Surrogate-model predictions (not first-principles results).

film of monoclinic PbTi3O7(100) on orthorhombic SrGd2O4(100) | ML-r2SCAN+rVV10 with HSE06 band edges (remark: 4f levels left out) | valence offset (film less substrate): 0.15 eV
film of trigonal Pd3P2S8(0001) on tetragonal BaTiO3(100) | ML-r2SCAN+rVV10 with HSE06 band edges | valence offset (film less substrate): -0.41 eV
film of zircon-type TaBO4(100) on C-type Lu2O3(110) | ML-r2SCAN+rVV10 with HSE06 band edges | valence offset (film less substrate): -0.72 eV
R3m InGaZnO4(11-20) on F-43m InP(111)B | ML-r2SCAN+rVV10 with HSE06 band edges | valence offset (film less substrate): -1.77 eV
film of cubic SrF2(110) on hexagonal AlN(10-10) | ML-r2SCAN+rVV10 with HSE06 band edges | valence offset (film less substrate): -4.20 eV
film of rhombohedral RbTbS2(10-14) on cubic BaO(100) | ML-r2SCAN+rVV10 with HSE06 band edges (remark: 4f levels left out) | valence offset (film less substrate): 0.73 eV
film of rhombohedral RbNdS2(0001) on hexagonal CdSe(0001)B, coincidence cell 2 | ML-r2SCAN+rVV10 with HSE06 band edges (remark: 4f levels left out) | valence offset (film less substrate): 0.20 eV
film of hexagonal BN(0001) on orthorhombic CaSc2O4(001) | ML-r2SCAN+rVV10 with HSE06 band edges | valence offset (film less substrate): 0.31 eV
Fm-3m MgS(100) on F-43m InSb(100) | ML-r2SCAN+rVV10 with HSE06 band edges | valence offset (film less substrate): -2.17 eV
film of cubic CsCl(110) on hexagonal BN(0001) | ML-r2SCAN+rVV10 with HSE06 band edges | valence offset (film less substrate): 0.17 eV
F-43m CdS(110) on R-3m RbTmS2(0001), fit 3 | ML-r2SCAN+rVV10 with HSE06 band edges (remark: 4f levels left out) | valence offset (film less substrate): -2.20 eV
Pna21 ZnSiN2(010) on Fddd RuAl2(001) | ML-r2SCAN+rVV10 with HSE06 band edges | valence offset (film less substrate): -2.74 eV
film of cubic AlP(110) on monoclinic Ga2O3(100) | ML-r2SCAN+rVV10 with HSE06 band edges | valence offset (film less substrate): 2.66 eV
I4/mmm Ba2HfS4(001) on P4/nmm BaHCl(001) | ML-r2SCAN+rVV10 with HSE06 band edges | valence offset (film less substrate): 0.97 eV
film of cubic BP(110) on tetragonal Cu2ZnSnSe4(001) | ML-r2SCAN+rVV10 with HSE06 band edges | valence offset (film less substrate): -0.34 eV
film of orthorhombic InPO4(011) on orthorhombic Ag2GeO3(001) | ML-r2SCAN+rVV10 with HSE06 band edges | valence offset (film less substrate): -1.65 eV